crystal	space group	system	theory	result
zirconium aluminum gallium antimonide (Zr3Al2Ga10Sb9)	Cmmm, orthorhombic	-	ML-DFT (r2SCAN)	bulk over shear modulus 1.72
GaHgPS	R3m, rhombohedral	at 300 K	ML-r2SCAN+rVV10	lattice thermal diffusivity 2.18 mm²/s
Cr-Bi-Mo-Pt compound Cr3BiMo12Pt17	P4/mmm, tetragonal	-	ML-DFT (r2SCAN)	reflectance (450 nm) 61.7 %
strontium yttrium aluminum sulfide (Sr2YAlS5)	Cmc2_1, orthorhombic	-	ML-r2SCAN shifted to the HSE06 gap	refractive index at 589 nm (along c) 2.30
barium nickel fluoride (BaNi2F6)	P4/m, tetragonal	-	ML-r2SCAN+U and HSE06	refractive index 1.548
PtZr4C2Sb	P-6m2, hexagonal	-	ML-DFT (r2SCAN)	colour CIELAB (L*) 74.4
In4Am4Sr8Se15S5	P1, triclinic	-	ML-r2SCAN+rVV10	electron mass (along c) 9.2 m_e
Co3Cr2Nb2SrO12	Cmcm, orthorhombic	-	ML-r2SCAN+U shifted to the HSE06 gap	efficiency of an ideal solar cell 0.5 μm thick by direct absorption 7.5 %
FeMg2Ca2B3O10	Cm, monoclinic	-	ML-r2SCAN shifted to the HSE06 gap	refractive index at 589 nm 1.79
Au2InZn3Mg8Ba2	C2/m, monoclinic	-	ML-DFT (r2SCAN)	permittivity at 633 nm (ε1) -13.6
InAlAs (25% In)/InAlAs (81.25% In) heterojunction, strained to InAs (001)	-	-	ML-HSE06+SOC	estimated second layer's gap 0.609 eV
Y-Mg-Pt compound YMg2Pt9	P4/mmm, tetragonal	-	ML-DFT (r2SCAN)	interband ε2 (1 eV) 34.9